Properties predicted by machine learning for real and hypothetical materials (not first-principles results).

ML-r2SCAN on a learned potential's paths run on InPbO4 (P21/c, No. 14), In vacancy migration, ion charge: 3, path: the easiest finished: activation energy for migration = 2.01 eV
ML-r2SCAN and HSE06 run on Lu2CuO4 (I4/mmm, No. 139) finished: ε(0) = 18.7